Estimated by a model fitted to DFT

tetragonal YSi2(103) grown on tetragonal BiOCl(001) by ML-estimated r2SCAN+rVV10 (remark: this method failed a lab check: work of separation) => work of separation 0.36 J/m²
Fm-3m TiN(100) on Pa-3 CuS2(100) by ML-estimated r2SCAN+rVV10 => work of separation 1.34 J/m²
hexagonal BaAg5(10-10) grown on tetragonal Cs2HgO2(001) by ML-estimated r2SCAN+rVV10 (remark: this method failed a lab check: work of separation) => work of separation 0.52 J/m²
cubic LaB6(111) grown on rock-salt KI(100) by ML-estimated r2SCAN+rVV10 (remark: this method failed a lab check: work of separation) => work of separation 0.44 J/m²
hcp Lu(10-10) grown on fcc Pd(111) by ML-estimated r2SCAN+rVV10 => work of separation 5.06 J/m²
kagome CoSn(10-10) grown on monoclinic ZrS3(001) by ML-estimated r2SCAN+rVV10 (remark: this method failed a lab check: work of separation) => work of separation 0.99 J/m²
Pnma Cr3C2(001) on Pm-3m CsCl(110) by ML-estimated r2SCAN+rVV10 (remark: this method failed a lab check: work of separation) => work of separation 0.59 J/m²
orthorhombic HfSi2(010) grown on cubic LaAlO3(110) by ML-estimated r2SCAN+rVV10 (remark: this method failed a lab check: work of separation) => work of separation 1.89 J/m²
Im-3m Cs(110) on Cmcm YGe(001) by ML-estimated r2SCAN+rVV10 => work of separation 0.56 J/m²
cubic FeSi(100) grown on trigonal MgCl2(0001) by ML-estimated r2SCAN+rVV10 => work of separation 0.34 J/m²
L12 ScRh3(100) grown on fcc Al(111) by ML-estimated r2SCAN+rVV10 => work of separation 5.47 J/m²
P63/mmc Tm(0001) on I41/amd TbVO4(100) by ML-estimated r2SCAN+rVV10 (remark: this method failed a lab check: work of separation) => work of separation 2.87 J/m²
tetragonal Zr9S2(101) grown on bcc Mo(110) by ML-estimated r2SCAN+rVV10 => work of separation 3.93 J/m²
orthorhombic Ni2Ge(100) grown on rock-salt MgO(100) by ML-estimated r2SCAN+rVV10 (remark: this method failed a lab check: work of separation) => work of separation 0.87 J/m²
tetragonal TiAl(101) grown on L12 ScRh3(100) by ML-estimated r2SCAN+rVV10 => work of separation 5.26 J/m²
Re(0001) bonded to BaF2(110) by ML-estimated r2SCAN+rVV10 (remark: this method failed a lab check: a work of adhesion's change between two substrates) => work of separation 0.45 J/m²
C2/m TaSb2(10-1) on R-3m KLaTe2(10-14) by ML-estimated r2SCAN+rVV10 (remark: this method failed a lab check: work of separation) => work of separation 0.4 J/m²
orthorhombic Nb5B6(010) grown on tetragonal Hf2Si(001) by ML-estimated r2SCAN+rVV10 => work of separation 4.98 J/m²
columbite MgNb2O6(100) grown on monoclinic AlGa3N4(010) [wurtzite (11-20)] by ML-estimated r2SCAN+rVV10 => work of separation 1.61 J/m²
orthorhombic Pt3Ge2(100) grown on cubic Yb(111) by ML-estimated r2SCAN+rVV10 => work of separation 3.77 J/m²
Pm-3m LuMg(100) on Pm-3m PrHg(110) by ML-estimated r2SCAN+rVV10 => work of separation 1.97 J/m²
hexagonal TiB2(10-11) grown on cubic MgAu(111) by ML-estimated r2SCAN+rVV10 => work of separation 2.16 J/m²
hexagonal Na3Sb(0001) grown on γ-AgI(100) by ML-estimated r2SCAN+rVV10 => work of separation 0.65 J/m²
hexagonal Ta2AlC(0001) grown on orthorhombic BaPbO3(001) by ML-estimated r2SCAN+rVV10 (remark: this method failed a lab check: work of separation) => work of separation 5.27 J/m²
I4/mmm Ba4Sb2O(001) on I-42m Ag2ZnSnS4(001) by ML-estimated r2SCAN+rVV10 => work of separation 1.37 J/m²
AgMg(110) bonded to ZrN(001) by ML-estimated r2SCAN+rVV10 (remark: this method has passed no lab check, and failed one on pairs that react) => work of separation 1.55 J/m²
tetragonal Ti2N(110) grown on trigonal Pd3P2S8(0001) by ML-estimated r2SCAN+rVV10 (remark: this method failed a lab check: work of separation) => work of separation 4.01 J/m²
bcc Li(110) grown on cubic Si(110) by ML-estimated r2SCAN+rVV10 (remark: this method failed a lab check: work of separation) => work of separation 2.48 J/m²
orthorhombic Nb2B3(010) grown on L12 VIr3(110) by ML-estimated r2SCAN+rVV10 => work of separation 4.98 J/m²
Pbcn Mo2C(101) on Fm-3m LaSe(100) by ML-estimated r2SCAN+rVV10 => work of separation 2.1 J/m²
C2/c Ta6S(001) on P4/mbm Hf3Ge2(110) by ML-estimated r2SCAN+rVV10 => work of separation 4.35 J/m²
Mn5Si3-type Y5Si3(10-10) grown on tetragonal Ba3In2O6(001) by ML-estimated r2SCAN+rVV10 (remark: this method failed a lab check: work of separation) => work of separation 1.78 J/m²